crystal; space group; case; method; ionisation energy [eV]
(010) monoclinic FeOsTe4 surface; P21/c; -; ML-r²SCAN+rVV10; 4.78
(11-20) rhombohedral AlH24Ir2ReSrY4 surface; R3m; -; ML-r2SCAN meta-GGA; 4.29
AgZnVO4; Pnma; (121) surface; ML-r2SCAN meta-GGA; 6.60
(211) triclinic GaO8TaTi2 surface; P-1; -; ML-r2SCAN meta-GGA; 7.68
(001) orthorhombic GdO3Sb surface; Pnma; -; ML-r2SCAN meta-GGA; 5.28
(0001) trigonal Cl6GaTlZr surface; P-31c; -; ML-r²SCAN+rVV10; 6.23
PTI (C2HN3); P63/mcm; (11-22) slab; ML-r2SCAN meta-GGA; 6.51
(01-12) rhombohedral AsCuO2 surface; R-3m; -; ML-r²SCAN+U; 4.94
BaSiN2; I-42d; (110) surface; ML-r²SCAN+rVV10; 3.13
(010) orthorhombic MgSe8Sr6Zr surface; Pbcn; -; ML-r²SCAN+rVV10; 2.72
(10-1) monoclinic Ca2O6Rb3Sb surface; C2/m; -; ML-r2SCAN meta-GGA; 3.58
SrSc2F8; I-42m; (001) surface; ML-r2SCAN meta-GGA; 9.29
(110) monoclinic LaNaO6Si2 surface; C2/c; -; ML-r²SCAN+U; 6.49
(10-2) triclinic CsGeS5Ta surface; P-1; -; ML-r²SCAN+rVV10; 5.53
(023) monoclinic INbO2 surface; Cm; -; ML-r²SCAN+U; 6.22
(0001) rhombohedral IrSe3Si surface; R-3; -; ML-r²SCAN+rVV10; 5.50